Estimates from a network trained on simulations

- Nb₃Pt/GaN (0001̄): ML-r2SCAN with HSE06 band edges (remark: this method failed a lab check) n-type Schottky barrier 0.92 eV
- Nb2Se3 on 4H-SiC(000-1): ML-r2SCAN with HSE06 band edges (remark: this method failed a lab check) n-type Schottky barrier 1.83 eV
- LaRh3 on ZnO(0001): ML-r2SCAN with HSE06 band edges (remark: this method failed a lab check) n-type Schottky barrier -0.47 eV
- TiCu₂Al/InP (001): ML-r2SCAN with HSE06 band edges (remark: this method failed a lab check) n-type Schottky barrier 0.21 eV
- Pd₃Sn/ZnO (101̄0): ML-r2SCAN with HSE06 band edges (remark: this method failed a lab check) n-type Schottky barrier 0.19 eV
- ScNi/3C-SiC (110): ML-r2SCAN with HSE06 band edges (remark: this method failed a lab check) n-type Schottky barrier 0.51 eV
- LaNi₅/AlGaAs₂ (001): ML-r2SCAN with HSE06 band edges (remark: this method failed a lab check) n-type Schottky barrier 0.72 eV
- ZrBi/InAlAs₂ (110): ML-r2SCAN with HSE06 band edges (remark: this method failed a lab check) n-type Schottky barrier 0.38 eV
- ErSi/6H-SiC (0001̄): ML-r2SCAN with HSE06 band edges (remark: this method failed a lab check; 4f levels left out) n-type Schottky barrier 2.01 eV
- AuSn/ZnO (0001̄): ML-r2SCAN with HSE06 band edges (remark: this method failed a lab check) n-type Schottky barrier 0.21 eV
- V3B2 on O-terminated diamond(001): ML-r2SCAN with HSE06 band edges (remark: this method failed a lab check) n-type Schottky barrier 3.18 eV
- V3Sb on Si(111), with segregated S: ML-r2SCAN with HSE06 band edges (remark: this method failed a lab check) n-type Schottky barrier 0.40 eV